Estimates for ideal, clean interfaces

At the ML-predicted r²SCAN+rVV10 level, MAX-phase Ti2AlN(0001) deposited on cubic LaNi2(100) shows an ideal work of separation of 3.6 J/m^2.
At the ML-predicted r²SCAN+rVV10 level, L12 NbRh3(100) deposited on tetragonal BaWO4(001) (remark: this method failed a lab check: work of separation) shows an ideal work of separation of 1.7 J/m^2.